# Properties predicted by machine learning for materials that may not exist (not simulated directly)

When Cr3Nb on amorphous ZrO2 is calculated with ML-r2SCAN (remark: a learned potential made the glass; this method failed a lab check), the effective metal work function is 4.0 eV. We ran ML-r2SCAN on largely disordered Hf3Ca on amorphous ZrO2 with 4.5 O/nm² between them (remark: a learned potential made the glass; this method failed a lab check) and found that its effective metal work function is 3.5 eV. When the a-Al2O3–crystalline PtTa interface is calculated with ML-r2SCAN (remark: a learned potential made the glass; this method failed a lab check), the effective metal work function is 4.5 eV. When the a-HfSiO4–CaCd interface, with 4.5 O/nm² at the interface is calculated with ML-r2SCAN (remark: a learned potential made the glass; this method failed a lab check), the effective metal work function is 3.9 eV. We ran ML-r2SCAN on Bi3Cu on amorphous HfSiO4 (remark: a learned potential made the glass; this method failed a lab check) and found that its effective metal work function is 4.5 eV. We ran ML-r2SCAN on the a-ZrO2–largely disordered Bi3Y interface (remark: a learned potential made the glass; this method failed a lab check) and found that its effective metal work function is 3.7 eV. When the a-HfO2–crystalline Y3Ru interface, with 2 O/nm² at the interface is calculated with ML-r2SCAN (remark: a learned potential made the glass; this method failed a lab check), the effective metal work function is 3.3 eV. When the a-Al2O3–crystalline Tl interface is calculated with ML-r2SCAN (remark: a learned potential made the glass; this method failed a lab check), the effective metal work function is 3.8 eV. We ran ML-r2SCAN on the a-Al2O3–Ga3Ti interface, with 4.5 O/nm² at the interface (remark: a learned potential made the glass; this method failed a lab check) and found that its effective metal work function is 4.6 eV. We ran ML-r2SCAN on Ti3Sb on amorphous ZrO2 (remark: a learned potential made the glass; this method failed a lab check) and found that its effective metal work function is 3.7 eV. When the a-ZrO2–RhTi interface, with 4.5 O/nm² at the interface is calculated with ML-r2SCAN (remark: a learned potential made the glass; this method failed a lab check), the effective metal work function is 4.0 eV. We ran ML-r2SCAN on Sc3Mo on amorphous HfSiO4 (remark: a learned potential made the glass; this method failed a lab check) and found that its effective metal work function is 3.7 eV. When the a-HfSiO4–crystalline RuAl interface, with 4.5 O/nm² at the interface is calculated with ML-r2SCAN (remark: a learned potential made the glass; this method failed a lab check), the effective metal work function is 4.7 eV. We ran ML-r2SCAN on the a-Al2O3–crystalline W3HfC4 interface (remark: a learned potential made the glass; this method failed a lab check) and found that its effective metal work function is 4.0 eV. When crystalline HfTiZr2 on amorphous ZrO2 is calculated with ML-r2SCAN (remark: a learned potential made the glass; this method failed a lab check), the effective metal work function is 3.6 eV. When the a-HfO2–crystalline ZrAlN2 interface is calculated with ML-r2SCAN (remark: a learned potential made the glass; this method failed a lab check), the effective metal work function is 3.4 eV. We ran ML-r2SCAN on the a-HfO2–AlOs interface (remark: a learned potential made the glass; this method failed a lab check) and found that its effective metal work function is 3.7 eV. When the a-ZrO2–Nb3Co interface is calculated with ML-r2SCAN (remark: a learned potential made the glass; this method failed a lab check), the effective metal work function is 3.9 eV. When the a-Al2O3–crystalline Tc3TiN4 interface is calculated with ML-r2SCAN (remark: a learned potential made the glass; this method failed a lab check), the effective metal work function is 3.9 eV. When the a-HfSiO4–crystalline Ti3MoN4 interface is calculated with ML-r2SCAN (remark: a learned potential made the glass; this method failed a lab check), the effective metal work function is 4.0 eV. We ran ML-r2SCAN on the a-HfSiO4–crystalline MoAlN2 interface (remark: a learned potential made the glass; this method failed a lab check) and found that its effective metal work function is 3.9 eV. When the a-HfSiO4–Si interface is calculated with ML-r2SCAN (remark: a learned potential made the glass; this method failed a lab check), the effective metal work function is 4.0 eV. We ran ML-r2SCAN on the a-Al2O3–largely disordered Mo3Al interface (remark: a learned potential made the glass; this method failed a lab check) and found that its effective metal work function is 4.0 eV. We ran ML-r2SCAN on Ba3Nb on amorphous HfSiO4 (remark: a learned potential made the glass; this method failed a lab check) and found that its effective metal work function is 3.6 eV.